Surrogate-model predictions (not first-principles results).

| Crystal | Method | Interface energy [J/m²] |
|---|---|---|
| FeB₄ on a ZnO (0001) substrate | ML-DFT-r2SCAN | 0.83 |
| VPd₂ on an InGaP₂ (001) substrate | ML-DFT-r2SCAN | -0.05 |
| Zr₂Pd on a Si (111) substrate | ML-DFT-r2SCAN | -0.53 |
| Pd2As on AlGaN2(10-10) | ML-DFT-r2SCAN | 1.82 |
| HfZn₂ on an AlGaSb₂ (001) substrate | ML-DFT-r2SCAN | 0.64 |
| TaPt₂ on a ZnS (110) substrate | ML-DFT-r2SCAN | 1.52 |
| WB₂ on an AlP (001) substrate | ML-DFT-r2SCAN | 1.75 |
| PdGa on Ge(111) | ML-DFT-r2SCAN | 0.74 |
| TaSn₂ on a F-terminated diamond (100) substrate | ML-DFT-r2SCAN | -2.74 |
| ErAs on diamond(111) | ML-DFT-r2SCAN | 3.67 |
| RhGe on a ZnTe (110) substrate | ML-DFT-r2SCAN | 1.10 |
| WIr3 on ZnO(000-1) | ML-DFT-r2SCAN | 2.36 |
| YS on a N-terminated diamond (100) substrate | ML-DFT-r2SCAN | 1.84 |
| TiNi3 on InAlAs2(001) | ML-DFT-r2SCAN | 1.15 |
| MgEr on a CdS (0001) substrate | ML-DFT-r2SCAN | -2.92 |
| YGa₂ on a GaP (100) substrate | ML-DFT-r2SCAN | 0.32 |